## KTe3As3 (Pnma, orthorhombic)
ML-r²SCAN+rVV10 results
density of states effective mass of holes: 1.38 m₀

## CaMg2Ti3Si3O15 (Cc, monoclinic)
ML-r²SCAN results
density of states effective mass of holes: 9.1 m₀

## CaAlO2(OH) (P21/c)
ML-r²SCAN results
density of states effective mass of holes: 9.0 m₀

## Sr3TiVRuO10 (P-1)
ML-r²SCAN+U results
density of states effective mass of holes: 4.7 m₀